Machine-learning estimates for possibly hypothetical materials (not first-principles results):

MgCrS2 in C2/c
functional: ML-r2SCAN+rVV10
mean κ<sub>lat</sub> at 300 K with no phonon–isotope scattering (r2SCAN phonon BTE): 6.4 W/(m·K)

BAs (110)–ZrRuSi interface
functional: ML-DFT-r2SCAN
interfacial energy: 1.04 J/m^2

chromium cobalt tin oxide Cr<sub>4</sub>Co<sub>2</sub>Sn<sub>9</sub>O<sub>21</sub> in P-1
functional: ML-DFT-HSE06
high-frequency relative permittivity: 4.93

lanthanum telluride La<sub>10</sub>Te<sub>19</sub> in P4<sub>2</sub>/n, (001) surface
functional: ML-DFT-r2SCAN
meta-GGA (r2SCAN) adsorption energy for *N: 1.11 eV

a-Hf–La–O–N (30 at.% Hf, 8.9 at.% La, 36.7 at.% O and 24.4 at.% N)
functional: ML-DFT-r2SCAN
remark: a learned potential made the glass
static dielectric constant ε<sub>0</sub>: 24.2

barium erbium zinc oxide Ba<sub>5</sub>Er<sub>8</sub>Zn<sub>4</sub>O<sub>21</sub> in I4/m
functional: ML-DFT-r2SCAN
hole effective mass: 1.59 m_0

cesium silver vanadium oxide CsAg<sub>2</sub>VO<sub>4</sub> in I-42m
functional: ML-DFT-r2SCAN
B<sub>0</sub>: 56 GPa

calcium magnesium oxide Ca<sub>4</sub>MgO<sub>5</sub> in I4/m, (001) surface
functional: ML-DFT-r2SCAN
ionization potential (IP): 4.30 eV

V-W-Ni compound V<sub>2</sub>WNi<sub>9</sub> in R3m
functional: ML-DFT-r2SCAN
predicted energy band gap: 0.00 eV

YTc3Si2 in Cmcm
functional: ML-r2SCAN+rVV10
predicted energy band gap: 0.00 eV

cesium lutetium magnesium sulfide CsLuMgS<sub>3</sub> in Cmcm, (001) surface
functional: ML-DFT-r2SCAN
ionization potential (IP): 4.68 eV

SnHg<sub>2</sub>SiP<sub>4</sub> in I-4, at 300 K
functional: ML-DFT-r2SCAN
phonon thermal conductivity of the isotopically pure crystal: 2.00 W/(m·K)

P6<sub>3</sub>/mmc Pr (0001) deposited on Pmc2<sub>1</sub> AlGaN<sub>2</sub> (010) [wurtzite (10-10)]
functional: ML-r2SCAN+rVV10 with HSE06 band edges
remark: this method failed a lab check; 4f levels left out
barrier height Φ<sub>Bn</sub>: 1.84 eV

KTa<sub>0.5</sub>Nb<sub>0.5</sub>O<sub>3</sub>/La<sub>0.5</sub>Y<sub>0.5</sub>ScO<sub>3</sub>, (001) orientation, at the in-plane lattice constant of YLuO<sub>3</sub>
functional: an ML model of a dielectric-dependent hybrid with spin–orbit coupling
remark: this method failed a lab check
hole barrier from KTa<sub>0.5</sub>Nb<sub>0.5</sub>O<sub>3</sub> into La<sub>0.5</sub>Y<sub>0.5</sub>ScO<sub>3</sub>: 0.18 eV

Cu3Sn in P4/nmm, (001) surface
functional: ML-DFT-r2SCAN
surface energy per unit area: 0.59 J/m^2

AuCuHgGeS4 in I-4, (105) surface
functional: ML-r2SCAN+rVV10
surface energy per unit area: 0.50 J/m^2

Be4CdPo4Te in Cmmm, Te vacancy
functional: ML-DD-RSH-CAM
remark: further charges may be stable
(0/−) charge transition level above the VBM: 1.49 eV

InAs/Al<sub>0.5</sub>Ga<sub>0.5</sub>As<sub>0.25</sub>Sb<sub>0.75</sub>, (001) orientation, at the in-plane lattice constant of InAs<sub>0.8125</sub>Sb<sub>0.1875</sub>
functional: ML-HSE06 with spin–orbit coupling
remark: this method failed a lab check
electron barrier from InAs into Al<sub>0.5</sub>Ga<sub>0.5</sub>As<sub>0.25</sub>Sb<sub>0.75</sub>: 1.08 eV

Be<sub>2</sub>Sr<sub>6</sub>Sb<sub>3</sub>F<sub>7</sub> in P4<sub>2</sub>/mbc
functional: ML-DFT-r2SCAN
static dielectric constant ε<sub>0</sub>: 12.7

Hf-Zr-Nb compound Hf<sub>3</sub>ZrNb<sub>8</sub> in R3m, (01-18) surface
functional: ML-DFT-r2SCAN
work function φ: 3.71 eV

La<sub>3</sub>PtSi<sub>3</sub>Mg<sub>2</sub> in Cm
functional: ML-DFT-r2SCAN
shear modulus: 44.2 GPa

AlAsP (6.25% P)/Ge, (001) orientation, at the in-plane lattice constant of Ge
functional: ML-HSE06 with spin–orbit coupling
remark: this method failed a lab check
hole barrier from AlAs<sub>0.9375</sub>P<sub>0.0625</sub> into Ge: -1.24 eV

iron indium fluoride Fe<sub>2</sub>InF<sub>9</sub> in P-3m1, (01-11) surface, from the bulk band edges
functional: ML-DFT-HSE06
ionization potential (IP): 11.84 eV

a-GeSiS (atomic ratio Ge:Si:S = 20:33:47)
functional: an ML model of a learned potential
mass density (ρ): 2.37 g/cm^3